* Ta0.8Si0.2S1.46N0.63 gate dielectric on 4H-SiC: ML-r²SCAN with hybrid band edges (remark: a learned potential made the glass; this method failed a lab check) ΔEc (insulator relative to the semiconductor) 0.24 eV
* amorphous Sm0.6Ba0.4O1.3 on Si: ML-r²SCAN with hybrid band edges (remark: a learned potential made the glass; this method failed a lab check; 4f levels left out) ΔEc (insulator relative to the semiconductor) 1.18 eV